Estimated by a model fitted to DFT

Crystal	Symmetry	Case	Functional	Remark	Result
monoclinic HfO2	-	Be_Hf-F_O complex	ML-predicted HSE06	shallow levels aren't counted	transition level above valence band (+2/+1) 0.44 eV
wurtzite BeO	-	Mo on the Be site paired with an extra, interstitial N atom	ML-estimated HSE06	shallow levels aren't counted	-1/-2 ionization level above the VBM 7.23 eV
sapphire (Al2O3)	-	Ge on Al's site next to interstitial Mn	ML-estimated HSE06	-	binding energy (Fermi level at the valence band's top) -1.81 eV
2H-WSe2	-	Be interstitial next to the Li interstitial	surrogate HSE06	shallow levels aren't counted	ε(+2/+1) referenced to the valence band edge 0.59 eV
monoclinic ZrO2	-	O substituting for Zr next to Si on the Zr site	ML-estimated HSE06	shallow levels aren't counted	distance of the 0/-1 level below the conduction band 1.92 eV
α-quartz SiO2	-	first-neighbour pair formed by substitutional I on the O site and Sn at a site normally held by Si	surrogate HSE06	-	binding energy associated with I_O(+1) + Sn_Si(0) → I_O–Sn_Si(+1) 0.56 eV
hexagonal La2O3	P-3m1	interstitial Cu next to interstitial Li	ML-HSE06	shallow levels aren't counted	charge transition level (+3/+2) below the conduction band minimum 3.52 eV
alpha-GaN	-	As-on-Ga substitution immediately neighbouring the Mo-on-Ga substitution	surrogate HSE06	-	binding energy at E_F = mid-gap -0.62 eV
4H-SiC	-	F at an interstitial site immediately neighbouring Cu at an interstitial site	estimated HSE06	shallow levels aren't counted	transition level for +2/0 relative to the VBM 0.52 eV
silicon	-	W_int in the +2 charge state	ML-predicted r2SCAN	-	activation energy for migration 1.56 eV
zinc-blende GaAs	F-43m	Br in place of one As atom next to an extra, interstitial Na atom	estimated HSE06	-	binding energy at E_F = the conduction band's bottom 0.24 eV
rutile GeO2	-	complex of Sb replacing a Ge atom and an extra, interstitial Ni atom	ML-HSE06	shallow levels aren't counted	+2/+1 level relative to the VBM 2.47 eV